R-3 CrBr3(0001) on Fd-3m Ge(100) by ML-r2SCAN+rVV10 (remark: this method failed a lab check) -> ideal work of separation 0.31 J/m²
film of GaSb(111)A (F-43m) on Bi2Te2Se(0001) (R-3m), fit 2 by ML-r2SCAN+rVV10 (remark: this method failed a lab check) -> ideal work of separation 0.38 J/m²